# Learned estimates of DFT results (not calculations)

Q: What does ML-GW (G0W0@r²SCAN) give for AgCuIn5Al5Te16 (P-42m)?
A: The estimated minimum vertical gap between the valence and conduction bands is 1.48 eV.

Q: What does ML-HSE06+D3 give for Rb2ZnSnSe4 (rubidium zinc tin selenide) (I-42m)?
A: The estimated minimum vertical gap between the valence and conduction bands is 2.80 eV.

Task: estimate the ML-r²SCAN result for lithium lanthanum tetraphosphate (C2/c).
Answer: estimated minimum vertical gap between the valence and conduction bands 6.27 eV

Task: estimate the ML-HSE06 result for Y3Sr2HN3F3 (I4/mmm).
Answer: estimated minimum vertical gap between the valence and conduction bands 2.29 eV

Task: estimate the ML-r²SCAN+rVV10 result for Ca4SiP4 (P42/nmc).
Answer: estimated minimum vertical gap between the valence and conduction bands 0.72 eV

Task: estimate the ML-r²SCAN+rVV10 result for Ba4Sb2O (P21/m).
Answer: estimated minimum vertical gap between the valence and conduction bands 1.05 eV

Q: What does ML-HSE06 give for C20H22Cu2F12O4S4 (P-1)?
A: The estimated minimum vertical gap between the valence and conduction bands is 3.93 eV.

Q: What does ML-PBEsol give for Th5Sn3O16 (thorium tin oxide) (P-4)?
A: The estimated minimum vertical gap between the valence and conduction bands is 3.02 eV.